{"formula": "KGaSbH", "sg": "P3m1", "xc": "ML-r²SCAN", "in-plane electron effective mass m*ab [mₑ]": 0.07}
{"formula": "Li2PtCl4", "sg": "P4/mmm", "xc": "ML-r2SCAN+rVV10", "in-plane electron effective mass m*ab [mₑ]": 0.7}
{"formula": "Nb2O6Sr", "sg": "P42/mnm", "xc": "ML-r²SCAN", "in-plane electron effective mass m*ab [mₑ]": 1.8}
{"formula": "Ge2Mg2O7Sr", "sg": "I4/mmm", "xc": "ML-r²SCAN", "in-plane electron effective mass m*ab [mₑ]": 0.3}
{"formula": "PbSb2Te2S2", "sg": "R-3m", "xc": "ML-r2SCAN+rVV10", "in-plane electron effective mass m*ab [mₑ]": 0.12}
{"formula": "Mg2SrBr6", "sg": "P-31m", "xc": "ML-r2SCAN+rVV10", "in-plane electron effective mass m*ab [mₑ]": 0.3}
{"formula": "AsLaO3Sr3", "sg": "P63/mmc", "xc": "ML-r²SCAN", "in-plane electron effective mass m*ab [mₑ]": 0.7}
{"formula": "SrLiOI", "sg": "P63mc", "xc": "ML-r²SCAN", "in-plane electron effective mass m*ab [mₑ]": 0.4}
{"formula": "La3Ag3TiS8", "sg": "R-3m", "xc": "ML-r²SCAN", "in-plane electron effective mass m*ab [mₑ]": 4}
{"formula": "Dion–Jacobson NdO7RbTa2", "sg": "P4/mmm", "xc": "ML-r²SCAN", "in-plane electron effective mass m*ab [mₑ]": 0.4}
{"formula": "Cs3Ge2Se11Y3", "sg": "P4/mmm", "xc": "ML-r2SCAN+rVV10", "in-plane electron effective mass m*ab [mₑ]": 0.6}
{"formula": "Ag2Ca2PSb", "sg": "P-6m2", "xc": "ML-r2SCAN+rVV10", "in-plane electron effective mass m*ab [mₑ]": 0.20}
{"formula": "Ho2O7Re2", "sg": "I41/a", "xc": "ML-r2SCAN+U", "in-plane electron effective mass m*ab [mₑ]": 2.0}
{"formula": "Br14Nb6STe", "sg": "P63mc", "xc": "ML-r2SCAN+rVV10", "in-plane electron effective mass m*ab [mₑ]": 9}
{"formula": "Sc2Te3", "sg": "P61", "xc": "ML-r2SCAN+rVV10", "in-plane electron effective mass m*ab [mₑ]": 1.3}
{"formula": "K2MgSi", "sg": "P63/mmc", "xc": "ML-r²SCAN", "in-plane electron effective mass m*ab [mₑ]": 0.25}
{"formula": "AcBr3", "sg": "P63/m", "xc": "ML-r2SCAN+rVV10", "in-plane electron effective mass m*ab [mₑ]": 0.9}
{"formula": "defect antifluorite CoLi6O4", "xc": "ML-r2SCAN+U", "in-plane electron effective mass m*ab [mₑ]": 4}
{"formula": "K2CeTa5O15", "sg": "P4/mbm", "xc": "ML-r2SCAN+U", "in-plane electron effective mass m*ab [mₑ]": 1.8}
{"formula": "MgNb2Np3O12", "sg": "R32", "xc": "ML-r²SCAN", "in-plane electron effective mass m*ab [mₑ]": 11}
{"formula": "CuFI2K", "sg": "I4/mcm", "xc": "ML-r²SCAN", "in-plane electron effective mass m*ab [mₑ]": 1.1}
{"formula": "CdH4LiRb", "sg": "P63", "xc": "ML-r²SCAN", "in-plane electron effective mass m*ab [mₑ]": 0.9}
{"formula": "PbCeBr6", "sg": "P-31c", "xc": "ML-r2SCAN+rVV10", "in-plane electron effective mass m*ab [mₑ]": 47}
{"formula": "Rb3Ca3GaAs4", "sg": "P63mc", "xc": "ML-r2SCAN+rVV10", "in-plane electron effective mass m*ab [mₑ]": 0.3}
{"formula": "I6MnNaSb", "sg": "P312", "xc": "ML-r2SCAN+U+rVV10", "in-plane electron effective mass m*ab [mₑ]": 0.9}
{"formula": "CdMgZnF6", "sg": "P-31c", "xc": "ML-r²SCAN", "in-plane electron effective mass m*ab [mₑ]": 0.5}
{"formula": "Na2S4SiSr", "sg": "I-42m", "xc": "ML-r2SCAN+rVV10", "in-plane electron effective mass m*ab [mₑ]": 0.5}
{"formula": "Ac7Cs3O9Te3", "sg": "P63", "xc": "ML-r²SCAN", "in-plane electron effective mass m*ab [mₑ]": 0.6}
{"formula": "Cr2HgGeMo2O12", "sg": "P42nm", "xc": "ML-r2SCAN+U", "in-plane electron effective mass m*ab [mₑ]": 2.5}
{"formula": "O25P7Rb3Ti3", "sg": "P63", "xc": "ML-r2SCAN+rVV10", "in-plane electron effective mass m*ab [mₑ]": 22}
{"formula": "Ca3LiO6Ru", "sg": "R-3c", "xc": "ML-r²SCAN", "in-plane electron effective mass m*ab [mₑ]": 5}
{"formula": "N5Pa2S2Y3", "sg": "P-42m", "xc": "ML-r²SCAN", "in-plane electron effective mass m*ab [mₑ]": 0.6}